Surrogate-model predictions

Crystal  Theory  Remark  Work of separation [J/m²]
anti-ThCr2Si2-type Gd2BiO2(001)/fcc Pt(100) junction  ML-r²SCAN+rVV10  -  4.15
cubic SrO(100)/spinel Co3O4(100) junction  ML-r²SCAN+rVV10  -  1.74
tetragonal Zr2Si(101)/orthorhombic IrSi(101) junction  ML-r²SCAN+rVV10  -  3.67
trigonal Ta2C(0001)/hexagonal Re(10-11) junction  ML-r²SCAN+rVV10  -  6.43
P6/mmm ScB2(10-11) on Fm-3m SrPo(100)  ML-r²SCAN+rVV10  this method failed a lab check: work of separation  0.92
tetragonal HgCdTe2(100) [zincblende (110)]/cubic BeS(100) junction  ML-r²SCAN+rVV10  -  0.5
monoclinic Ag2SiS3(10-1)/orthorhombic As2SO6(001) junction  ML-r²SCAN+rVV10  -  0.18
cubic ScPt3(110)/orthorhombic AuSn4(110) junction  ML-r²SCAN+rVV10  -  3.11
cubic K2SiF6(111)/hexagonal WS2(0001) junction  ML-r²SCAN+rVV10  -  0.23
Al(001)/CaO(110) stack  ML-r²SCAN+rVV10  this method failed a lab check: a work of adhesion's change between two substrates  1.82
bcc W(100)/zinc-blende ZnTe(100) junction  ML-r²SCAN+rVV10  this method failed a lab check: work of separation  2.21
cubic Cu3Au(100)/C15 YNi2(111) junction  ML-r²SCAN+rVV10  -  3.49
orthorhombic Y3Ge5(010)/anti-ThCr2Si2-type Gd2BiO2(101) junction  ML-r²SCAN+rVV10  -  1.4
hexagonal Nb2AlC(0001)/cubic Ir(100) junction  ML-r²SCAN+rVV10  -  7.07
Y(0001) on La2SiO5(100) (X1 oxyorthosilicate structure)  ML-r²SCAN+rVV10  this method failed a lab check: a work of adhesion's change between two substrates  1.42
I41/amd Mo2N(100) on Fm-3m NiSi2(110)  ML-r²SCAN+rVV10  -  2.93
CoAl(110) on Al2O3(11−20) (corundum structure)  ML-r²SCAN+rVV10  this method failed a lab check: a work of adhesion's change between two substrates  1.77
CsCl-type YbIn(110)/monoclinic PbTi3O7(100) junction  ML-r²SCAN+rVV10  this method failed a lab check: work of separation  2.13
Pm-3m MgPd(110) on Fm-3m Pt(111)  ML-r²SCAN+rVV10  -  3.59
TaN(10-10) [P-62m]/cubic CoGa(111) junction  ML-r²SCAN+rVV10  -  4.13
tetragonal Mo2B(001)/hexagonal Dy(10-10) junction  ML-r²SCAN+rVV10  -  3.68
orthorhombic Pd7Se4(100)/rhombohedral ZnSnF6(01-12) junction  ML-r²SCAN+rVV10  this method failed a lab check: work of separation  0.56
Ni(111)/Ti-terminated Ti2SnC(0001) stack  ML-r²SCAN+rVV10  this method has passed no lab check, and failed one on pairs that react  5.29
cubic Ir(110)/orthorhombic CaTiO3(001) junction  ML-r²SCAN+rVV10  this method failed a lab check: work of separation  1.87